- tetragonal HgCd3S4 (P-4m2, tetragonal), missing sulfur atom, at the defect's most favorable μ limit: ML-r2SCAN+rVV10 with HSE06 band edges (remark: further charges may be stable) midgap formation energy 1.5 eV
- rhombohedral Rb2WO3(TeO3) (R3m, rhombohedral), chlorine dopant on an oxygen site, at the defect's most favorable μ limit: ML-r2SCAN with HSE06 band edges (remark: further charges may be stable) midgap formation energy 1.4 eV
- cubic Sr3B2N4 (Fd-3m, cubic), sodium dopant on a strontium site: an ML model of the study of a defect (r2SCAN, against HSE06's band edges, with one trapped carrier's self-interaction removed) (remark: further charges may be stable) ΔE_f of the defect at midgap under optimal growth conditions for its formation 1.4 eV
- rhombohedral Li4CaN2 (R3, rhombohedral), carbon dopant on a nitrogen site: an ML model of the study of a defect (r2SCAN, against HSE06's band edges) (remark: further charges may be stable) ΔE_f of the defect at midgap under optimal growth conditions for its formation 2.5 eV
- BaAl4O7 (Pmn21), Si on Al's site, in the growth that favours it most: ML-r2SCAN with HSE06 band edges (remark: further charges may be stable) midgap formation energy -1.2 eV
- tetragonal Ba4In2Te2Se5 (P4/mbm, tetragonal), chlorine dopant on a tellurium site, at the defect's most favorable μ limit: ML-r2SCAN+rVV10 with HSE06 band edges (remark: further charges may be stable) midgap formation energy 1.1 eV
- ScSbO4 (P2/c), Zr on Sc's site, in the growth that favours it most: ML-r2SCAN with HSE06 band edges (remark: further charges may be stable) midgap formation energy -0.6 eV
- orthorhombic CuSiO3 (copper metasilicate) (Pbca, orthorhombic), missing copper atom, at the defect's most favorable μ limit: ML-r2SCAN with HSE06 band edges (remark: further charges may be stable) midgap formation energy 1.9 eV
- rhombohedral WS2 (tungsten disulphide) (R3m, rhombohedral), zirconium dopant on a tungsten site, at the defect's most favorable μ limit: ML-r2SCAN+rVV10 with HSE06 band edges (remark: further charges may be stable) midgap formation energy 1.1 eV
- cubic Ba2YSbO6 (Fm-3m, cubic), zirconium dopant on an yttrium site, at the defect's most favorable μ limit: ML-r2SCAN with HSE06 band edges (remark: further charges may be stable) midgap formation energy -0.3 eV
- Ti2FePtSb2 (I-42d), Fe vacancy, in the growth that favours it most: ML-r2SCAN with HSE06 band edges (remark: further charges may be stable) midgap formation energy 1.2 eV
- orthorhombic Ba2Ge (Pnma, orthorhombic), praseodymium dopant on a barium site, at the defect's most favorable μ limit: ML-r2SCAN with HSE06 band edges (remark: further charges may be stable) midgap formation energy -0.1 eV
- hexagonal AlSb (aluminum antimonide) (P6_3mc, hexagonal), cobalt dopant on an aluminum site, at the defect's most favorable μ limit: ML-r2SCAN+rVV10 with HSE06 band edges (remark: further charges may be stable) midgap formation energy 1.6 eV
- monoclinic Ag2MgSiTe3S (Cm, monoclinic), iron dopant on a magnesium site, at the defect's most favorable μ limit: ML-r2SCAN+rVV10 with HSE06 band edges (remark: further charges may be stable) midgap formation energy 0.5 eV
- monoclinic K2PbSnCl6 (P2_1/c, monoclinic), sulfur dopant on a chlorine site: an ML model of the study of a defect (r2SCAN+rVV10, against HSE06's band edges, with one trapped carrier's self-interaction removed) (remark: further charges may be stable) ΔE_f of the defect at midgap under optimal growth conditions for its formation 0.1 eV
- tetragonal SiO2 (silicon dioxide) (P4_12_12, tetragonal), hydrogen interstitial: an ML model of the study of a defect (r2SCAN, against HSE06's band edges, with one trapped carrier's self-interaction removed) (remark: further charges may be stable) ΔE_f of the defect at midgap under optimal growth conditions for its formation 1.9 eV
- cubic SrTe (strontium telluride) (Fm-3m, cubic), copper interstitial, at the defect's most favorable μ limit: ML-r2SCAN+rVV10 with HSE06 band edges (remark: further charges may be stable) midgap formation energy 1.5 eV
- NaZnPO4 (P21/c), Li on Zn's site, in the growth that favours it most: ML-r2SCAN with HSE06 band edges (remark: further charges may be stable) midgap formation energy 0.3 eV
- MgCdSn2As4 (I-4), Ge on As's site, in the growth that favours it most: ML-r2SCAN+rVV10 with HSE06 band edges (remark: further charges may be stable) midgap formation energy 1.3 eV
- triclinic Cu2CdGeO3S (P-1, triclinic), hydrogen interstitial, at the defect's most favorable μ limit: ML-r2SCAN with HSE06 band edges (remark: further charges may be stable) midgap formation energy 1.1 eV
- tetragonal ZrSiO4 (zirconium orthosilicate) (I4_1/a, tetragonal), germanium dopant on a silicon site, at the defect's most favorable μ limit: ML-r2SCAN with HSE06 band edges (remark: further charges may be stable) midgap formation energy 0.2 eV
- Fr2Si4P6OsPd (P4), In on Fr's site, in the growth that favours it most: ML-r2SCAN with HSE06 band edges (remark: further charges may be stable) midgap formation energy 1.6 eV
- orthorhombic Sr4RhTaO8 (Cmmm, orthorhombic), selenium dopant on a tantalum site, at the defect's most favorable μ limit: ML-r2SCAN with HSE06 band edges (remark: further charges may be stable) midgap formation energy 1.3 eV
- monoclinic Sc7AlO12 (C2/c, monoclinic), missing aluminum atom, at the defect's most favorable μ limit: ML-r2SCAN with HSE06 band edges (remark: further charges may be stable) midgap formation energy 2.2 eV